Properties predicted by machine learning for known or invented materials.

Within ML-DFT-r2SCAN, CsPd(SO4)2 (P-1, triclinic) is found to have a predicted band gap of 0.4 eV.

Within ML-r²SCAN+U, RaMg3O8 (radium magnesium oxide) (P21/m, monoclinic) is found to have an effective mass (holes) of 3.2 m0.

25.8B2O3·45.3TiO2·28.9TeO2 glass was studied in ML-r²SCAN+rVV10 (remark: a learned potential made the glass), where its gravimetric density equals 3.7 g/cc.

Within ML-r²SCAN+rVV10, the barium thiosilicate (20-1) surface (C2/m, monoclinic) is found to have a valence band maximum below the vacuum level of 4.7 eV.

Within ML-DFT-r2SCAN, a neutral In vacancy in intermetallic Ti2In5 (P4/mbm, tetragonal) (in the indium-rich limit) is found to have a defect formation enthalpy ΔH_f of 1.3 eV.

A Zn vacancy in AgZn2GaS4 (silver zinc gallium sulfide) (Pmn21, orthorhombic) (at the defect's most favorable μ limit) was studied in ML-r²SCAN with HSE06 band edges (remark: further charges may be stable), where its formation energy with the Fermi level at midgap equals 1.0 eV.

Within ML-r²SCAN+rVV10, sodium selenoantimonate (I41/acd, tetragonal) (remark: without LO-TO splitting) is found to have a highest optical phonon frequency at Γ of 266 cm⁻¹.

A (110)-oriented surface of Fe3Co9Si8 (iron cobalt silicide) (P-4m2, tetragonal) was studied in ML-RPBE, where its energy of adsorption of OH (GGA-RPBE) equals -0.2 eV.

25Nb2O5·40GeO2·18.7TiO2·16.2PbO glass was studied in ML-r²SCAN+rVV10 (remark: a learned potential made the glass), where its gravimetric density equals 4.7 g/cc.

Within ML-DFT-r2SCAN, AgGeO(AsO4) (C2/c, monoclinic) (T = 300 K) is found to have a lattice thermal conductivity κ_l in the absence of isotopic disorder of 4 W/m-K.

Bi_i migration in Bi2OS2 (P4/nmm, tetragonal) (ion charge: 3, path: the easiest) was studied in ML-HSE06 on a learned potential's paths, where its diffusion energy barrier equals 0.8 eV.

Within ML-r²SCAN+rVV10, Ba2ScGaS5 (barium scandium gallium sulfide) (Cmc21, orthorhombic) (T = 300 K) is found to have a lattice thermal conductivity κ_l in the absence of isotopic disorder of 2.7 W/m-K.

Fm-3m Ca(110) on Pnma Sr2Ge(100), fit 2 was studied in ML-r²SCAN+rVV10 (remark: this method failed a lab check), where its W_sep equals 0.9 J/m².

the interface between NbH2 and diamond(110) was studied in ML-DFT-r2SCAN, where its interface energy per unit area equals 3.5 J/m².

the Cu2BeGeTe4 (101) surface (I-42m, tetragonal) (from the bulk band edges) was studied in ML-DFT-HSE06, where its valence band maximum below the vacuum level equals 5.2 eV.

Within ML-r²SCAN+rVV10 with HSE06 band edges, CaGa2As2(11-20) contacted by CoSn2(110) (remark: this method failed a lab check) is found to have a φ_Bn of 0.8 eV.